ML-r2SCAN meta-GGA predicts that an InBi/AlGaN2(0001) Schottky contact has an interfacial energy σ of 1.36 J m⁻².

ML-r²SCAN+rVV10 gives the (111) surface of SrCu2SnSe4 in Ama2 (from the bulk band edges) an IP of 4.80 eV.

ML-r2SCAN meta-GGA predicts that LaVPdHf2 in P-4m2 has an unscreened plasma frequency of 2.58 eV.

ML-r²SCAN with HSE06 band edges gives a ZrBi/diamond(111) Schottky contact (remark: this method failed a lab check) an Ec − EF at the interface of 4.02 eV.

ML-r²SCAN+rVV10 with HSE06 band edges gives an InSe(0001) (P6_3/mmc)/K3AuO(110) (Pm-3m) heterostructure an Ev(film) - Ev(substrate) of -0.95 eV.

ML-r2SCAN meta-GGA predicts that a Vac_{Se} (q = 0) center in Hf3Mg3TiBeSe12 in P6_3 (Se-rich) has a formation enthalpy of 2.71 eV.

ML-DD-RSH-CAM predicts that F on O's site in PbO in P4/nmm (remark: further charges may be stable) has a charge-state transition level (+/0) referenced to the VBM of 2.40 eV.

ML-r²SCAN+U gives the (100) face of V2PtO4 in C2/m (from the bulk band edges) an IP of 5.11 eV.

ML-r2SCAN meta-GGA gives Sc5Ag in C2/m a heat of formation of -0.05 eV per atom.

ML-r²SCAN+rVV10 predicts that NaCd2Cl5 in Cmcm (calculated at 300 K) has an isotope-pure lattice thermal conductivity (LTC) of 1.01 W m⁻¹ K⁻¹.

ML-r2SCAN meta-GGA predicts that the (31-1) surface of Na2TiO3 in C2/c has an IP of 5.41 eV.

ML-r2SCAN meta-GGA predicts that Cu2GaSbO6 in I4/m has an ε(0) of 14.1.

ML-r2SCAN meta-GGA predicts that the (11-20) surface of Fe15GaTe8Se8 in R3m has a γ_surf of 0.39 J m⁻².

ML-r2SCAN meta-GGA predicts that Ac6CoAgAuN in Pmm2 has an unscreened plasma frequency of 2.21 eV.

ML-r2SCAN meta-GGA gives Ba2CaF6 in Immm (calculated at 300 K) an isotope-pure lattice thermal conductivity (LTC) of 3.3 W m⁻¹ K⁻¹.

ML-r²SCAN+rVV10 with HSE06 band edges predicts that I4/mmm In(101) on Cmce Ta3I7(001) (remark: this method failed a lab check) has an Ec − EF at the interface of 0.36 eV.

ML-r2SCAN meta-GGA predicts that a-Si28.3Sr13.3O35N23.3 (remark: a learned potential made the glass) has a predicted band gap (tail states included) of 3.23 eV.

ML-r2SCAN meta-GGA predicts that Ti5NiSb2 in Pnma has a bulk modulus B0 of 125 GPa.

ML-r2SCAN meta-GGA predicts that Ba2(HF)3(AsF6)(ScF4)2F in P63/mmc has a hole mass of 17.7 m₀.

ML-r²SCAN with HSE06's shift predicts that amorphous Hf64Zr27Bi9 oxynitride with 15% N (remark: a learned potential made the glass; this method failed a lab check) has a predicted optical band gap Eg from the Tauc plot of 3.71 eV.

ML-r2SCAN meta-GGA gives Mg2SnB3C17 in Pnna an orientation-averaged linear expansion coefficient α(300 K) of 5.8 ppm/°C.

ML-r2SCAN meta-GGA gives NaInP2Se6 in P-31c (remark: without LO-TO splitting) a top zone-centre optical mode of 470 cm⁻¹.

ML-HSE06+SOC predicts that the In0.75Al0.125Ga0.125As/Al0.375In0.625P interface, strained to GaSb (001) (remark: this method failed a lab check) has an Ev(first layer) - Ev(second layer) of 0.28 eV.

ML-r²SCAN+U gives MnVO4·H2O in C2/c (calculated at 300 K) an isotope-pure lattice thermal conductivity (LTC) of 4.6 W m⁻¹ K⁻¹.

ML-r2SCAN meta-GGA gives EuSnCl7 in P2_1 (remark: without LO-TO splitting) a top zone-centre optical mode of 327 cm⁻¹.

ML-r2SCAN meta-GGA gives Sm2ZnCdO5 in C2221 (at 300 K) an isotope-pure lattice thermal conductivity (LTC) of 3.5 W m⁻¹ K⁻¹.

ML-r2SCAN meta-GGA gives the (10-2) surface of Ti6MnGa3 in P21/m a γ_surf of 1.86 J m⁻².

ML-r2SCAN meta-GGA predicts that PdPtCuZn in Pmmm has a shear modulus G of 60 GPa.

ML-HSE06 hybrid DFT predicts that RbYP2S6 in P-1 has a predicted energy gap of 3.57 eV.

ML-r2SCAN meta-GGA gives Mn6Cr4CN3 in C2/m a predicted energy gap of 0.00 eV.

ML-r²SCAN+rVV10 predicts that the (010) face of MgZnS2 in Pna2_1 has a γ_surf of 0.66 J m⁻².

ML-r2SCAN meta-GGA predicts that HfZr2Ti9Bi6As6 in P3m1 has an unscreened plasma frequency of 2.02 eV.